# Properties predicted by machine learning for real and hypothetical materials

amorphous scandium silicon tantalum oxynitride (Sc0.46Si0.35Ta0.19O1.135N0.487) by an ML model of a learned potential → density 4.50 g/cm³
a-Se0.71As0.14Te0.1Si0.05 by an ML model of a learned potential → density 4.21 g/cm³
a-Te0.84Ge0.16 by an ML model of a learned potential → density 5.47 g/cm³
a-S0.57Te0.17As0.15Si0.11 by an ML model of a learned potential → density 3.02 g/cm³
amorphous silicon aluminum oxynitride (Si0.56Al0.44O1.295N0.324) by an ML model of a learned potential → density 2.66 g/cm³
a-Se0.48As0.25Te0.16Ge0.11 by an ML model of a learned potential → density 4.42 g/cm³
a-Si0.65Ta0.27Y0.08O2.1 by an ML model of a learned potential → density 3.76 g/cm³
a-Se0.56Ge0.3As0.14 by an ML model of a learned potential → density 4.28 g/cm³